Estimated by a model fitted to DFT

Within ML-predicted HSE06, the S-on-O substitution next to Se at a site normally held by O in wurtzite ZnO (remark: shallow levels aren't counted) is found to have a +1/0 level, VBM-referenced of 0.59 eV.